Machine-learning estimates, not calculations

[surrogate r²SCAN+rVV10] Pm-3n Mo3Si (110) on Fm-3m Rb2Se (111) (remark: this method failed a lab check: work of separation): work of separation = 1 J/m^2
[surrogate r²SCAN+rVV10] Ti (0001) in contact with ZrO2 (100) (polar orthorhombic hafnia type) (remark: this method failed a lab check: a work of adhesion's change between two substrates): work of separation = 3.2 J/m^2
[surrogate r²SCAN+rVV10] Fd-3m LuIr2 (100) on R-3m NaInSe2 (10-14) (remark: this method failed a lab check: work of separation): work of separation = 1.5 J/m^2
[surrogate r²SCAN+rVV10] C2/m Nb2Se (100) on Pmn2_1 Te2SO7 (010) (remark: this method failed a lab check: work of separation): work of separation = 0.6 J/m^2
[surrogate r²SCAN+rVV10] P-6m2 NbN (10-10) on Fm-3m LaTe (100): work of separation = 2 J/m^2
[surrogate r²SCAN+rVV10] C2/m TaAs2 (20-1) on R-3m Y2C (10-14): work of separation = 2.5 J/m^2
[surrogate r²SCAN+rVV10] I23 Bi12GeO20 (100) on I4/mmm Ca4Sb2O (001): work of separation = 1.1 J/m^2
[surrogate r²SCAN+rVV10] P6/mmm SrPd5 (11-21) on Immm Nb3B4 (001): work of separation = 3.9 J/m^2
[surrogate r²SCAN+rVV10] P-4m2 InGaAs2 (100) [zincblende (110)] on P4mm BaTiO3 (100): work of separation = 0.7 J/m^2
[surrogate r²SCAN+rVV10] Fm-3m TaN (100) on I4/m Nb4N5 (100): work of separation = 2.5 J/m^2
[surrogate r²SCAN+rVV10] Pm-3m VTc(110) on P6/mmm YGa2(0001): work of separation = 3.4 J/m^2
[surrogate r²SCAN+rVV10] R-3m Ti8C5(01-12) on I4/mcm SrS2(001) (remark: this method failed a lab check: work of separation): work of separation = 3.2 J/m^2